Learned estimates of DFT results:

formula & space group & theory & ε$_{2}$^inter(1.5 eV) \\
\hline
triclinic Ca$_{6}$LaZn$_{8}$Ni$_{2}$ & P1 & ML-DFT-r2SCAN & 19.7 \\
monoclinic Ba$_{6}$SnN$_{2}$ & C2/c & ML-r²SCAN+rVV10 & 7.1 \\
Pr2Au2In & P-6m2 & ML-DFT-r2SCAN & 21.1 \\
orthorhombic La$_{3}$PtCu$_{3}$ & Imm2 & ML-DFT-r2SCAN & 21.4 \\
orthorhombic Ti$_{5}$ZrNi$_{6}$ & Cmmm & ML-DFT-r2SCAN & 14.6 \\
Sr2Cu3Ga & Pmm2 & ML-DFT-r2SCAN & 15.6 \\
Ag4NaMg3F12 & Im-3m & ML-DFT-r2SCAN & 0.216 \\
EuZnAu₂Ru & I-4m2 & ML-DFT-r2SCAN & 26.5 \\
HfTiMo2 & F-43m & ML-DFT-r2SCAN & 24.8 \\
Mn5AlSnAs3 & P4/mmm & ML-DFT-r2SCAN & 22.7 \\
hexagonal Ba$_{2}$Sc$_{2}$Sn$_{2}$As & P$\bar{6}$m2 & ML-r²SCAN+rVV10 & 12.7 \\
trigonal LaYAlGe$_{4}$Rh$_{3}$ & P3m1 & ML-DFT-r2SCAN & 17.1 \\